Approximate values: calculated results with some random noise added.

Turning to Ca_Al-Si_Al in AlN (aluminum nitride) (remark: at or just beyond a band edge in HSE06), the approximate r2SCAN (2-/0) defect level above the top of the valence band amounts to about 5.1 eV.
Based on approximate PBE0, the (0/2+) defect level above the top of the valence band for Cl on O's site next to Y on Zr's site in monoclinic ZrO2 (P21/c) (remark: the host may rearrange around Cl_O–Y_Zr(+2)) is estimated at 0.66 eV.
Question: For V_Be-V_Be in bromellite (beryllium oxide) (remark: v_Be–v_Be(-3) may not be converged; v_Be–v_Be can rearrange into a lower defect), what is the (3-/2-) defect level above the top of the valence band in approximate PBE0? Answer: about 3.52 eV.
Property: (+/2+) defect level above the top of the valence band; system: Al on Zr's site next to Ta on Hf's site in HfZrO4 (Pc, an ordered alloy) (remark: the host may rearrange around Al_Zr–Ta_Hf(+2)); approximate PBE0 value: 1.27 eV.
Modelling Sn_Hf-Cu_i in monoclinic hafnia (remark: some electrons of Sn_Hf–Cu_i(-3) may be the host's own; the host may rearrange around Sn_Hf–Cu_i(-3)) with approximate HSE06, one finds that the (3-/-) defect level above the top of the valence band is about 4.84 eV.
Modelling Ge_Si-V_N in β-silicon nitride with approximate HSE06, one finds that the (0/+) defect level above the top of the valence band is about 2.41 eV.
